Approximate values from a learned model for materials that may not exist.

| compound | symmetry | theory | maximum Drude plasma frequency [eV] |
|---|---|---|---|
| orthorhombic Ni16Cu24MgY7 | Imm2, orthorhombic | ML-r2SCAN | 3.75 |
| orthorhombic Gd6Si2Sn | Immm, orthorhombic | ML-r2SCAN | 1.71 |